Formula  Space group  Case  Method  Remark  Result
YS  Fm-3m  one sulfur and one yttrium atom with their lattice sites swapped, charge: 0  ML-r2SCAN meta-GGA  -  formation energy of a close antisite pair 10.1 eV
cubic ZnGa2O4 (110) on monoclinic TaON (11-1)  -  -  ML-r2SCAN+rVV10 with HSE06 band edges  -  valence band offset Ev(film) − Ev(substrate) -1.2 eV
rock-salt ErAs (100) deposited on trigonal MgAl2C2 (0001)  -  -  ML-r2SCAN+rVV10  this method failed a lab check  interfacial work of separation 0.9 J/m^2
Cs2W2O7(1 1 0)  P21/c  from the bulk band edges  ML-r2SCAN+U  -  ionization potential (IP) 5.5 eV
C10H12CoNO7P  P-1  -  ML-r2SCAN+rVV10, averaged at 300 K  -  average effective mass of holes 17 m_0
P0.12C0.45O0.07H0.36 glass (mass density 2.855 g cm⁻³)  -  -  ML-r2SCAN+rVV10  a learned potential made the glass  modulus of elasticity in tension 374 GPa
Cs2TlInBr2Au4  P4/mnc  -  ML-HSE06 hybrid DFT  -  predicted energy band gap 0.5 eV
junction between InP and HgxMg1−xS (x = 0.6875), coherently strained to (001)-oriented AlSb  -  -  ML-HSE06+SOC  this method failed a lab check  conduction band offset Ec(second layer) − Ec(first layer) -0.4 eV
Ni (001) on top of fluorite-structured PbF2 (111)  -  -  ML-r2SCAN+rVV10  this method failed a lab check  interfacial work of separation 1.0 J/m^2
Si0.64B0.25Li0.11O1.71 glass  -  -  ML-r2SCAN with HSE06's shift  a learned potential made the glass; this method failed a lab check  predicted optical band gap (Tauc) 7.7 eV
Fm-3m Pd(100) on R-3m TlBiS2(10-14)  -  -  ML-r2SCAN+rVV10  this method failed a lab check  interfacial work of separation 2.2 J/m^2
Au2GaSbS4  I-4  -  ML-HSE06 hybrid DFT  -  predicted energy band gap 1.4 eV